Estimates, from a fitted model

Columns: ML-estimated energy gap [eV]; ML-estimated θ_D [K]; ML-estimated thermal conductivity [W m⁻¹ K⁻¹]; ML-estimated polycrystalline bulk modulus [GPa]; ML-estimated linear expansion coefficient [10⁻⁶/K]
Mg3MoN4 = 3.10, 580, 11.3, 120, 8.0
Na2In2SnS6 (Cc) = 2.75, 200, 1.36, 23, 14.9
Gd0.9B0.1S0.7H1.6 = 2.73, 350, 2.55, 72, 14.1
AgCSe0.3S1.7 = 2.63, 170, 0.53, 22, 20.8
Sn0.94Ge0.06Te = 0.24, 200, 2.05, 38, 18.8
BaNiSi2O6 = 4.25, 440, 2.77, 80, 10.8
In2Se2.1Te0.9 = 1.56, 160, 1.06, 21, 8.3
Tb2S2.9O0.1 = 2.64, 290, 1.51, 90, 12.0
Na3HoI6 = 3.85, 130, 0.56, 13, 35.7
Zr0.97Ti0.03O2 = 4.87, 590, 5.4, 180, 7.6
Bi4C4SH4Pb = 0.87, 140, 2.96, 24, 19.0
Rb2AgBiCl6 (Fm-3m) = 2.68, 160, 0.434, 27, 24.1
PRuSe0.02S0.98 = 1.20, 580, 18.3, 170, 7.2
Cs0.2K0.8F = 10.15, 280, 2.01, 30, 33.1
SrHoCuS3 = 2.51, 290, 1.57, 63, 13.7
Nd4SiO8 = 5.31, 400, 1.84, 140, 9.7
Eu2Zn3P4 = 1.05, 320, 2.86, 65, 11.3
In4SnSe7 = 1.76, 180, 0.78, 29, 11.8
Sr3Al3P0.75As4.25 (R-3c) = 1.48, 290, 1.86, 51, 11.8
HfGeSe3 = 1.12, 200, 1.61, 33, 11.1
Tm0.98Na0.02H3 = 2.45, 420, 5.4, 80, 14.7
Ag0.75Li2.25AsO4 = 3.49, 380, 1.60, 66, 14.9
YbTeF = 1.35, 200, 1.77, 58, 16.0
PrIn3S5.85Se0.15 = 1.19, 260, 0.91, 65, 13.4